Machine-learning estimates, not calculations

compound & method & work of separation (WoS) [J/m2] \\
\hline
Co2B (101) grown on Ni (100) & ML-r²SCAN+rVV10 & 4.29 \\
Pm-3m SrHg(110) on P6222 NbGe2(10-10) & ML-r²SCAN+rVV10 & 1.91 \\